Formula	Symmetry	Method	Result
SrTm3Sc2In9Sn3	P4/mmm	ML-r²SCAN	reflectivity for light of wavelength 633 nm 67.5 %
Ba5Zr4Ag4Sn3P4	R3m	ML-r²SCAN+rVV10	calculated density 5.93 g/cm3